According to ML-r2SCAN+rVV10 with HSE06 band edges, Re(0001) on LiF(110) (rock salt structure) has a Schottky barrier height for electrons of 6.04 eV.
According to ML-r2SCAN+rVV10 with HSE06 band edges, an Y(0001) coating on wurtzite-type ZnO(11−20) has a Schottky barrier height for electrons of -0.24 eV.
According to ML-r2SCAN+rVV10 with HSE06 band edges, a CuAu(101) coating on lithium metasilicate-type Li2SiO3(100) has a Schottky barrier height for electrons of 3.85 eV.
According to ML-r2SCAN+rVV10 with HSE06 band edges, a TiN(001) coating on scheelite-type PbWO4(101) has a Schottky barrier height for electrons of 0.84 eV.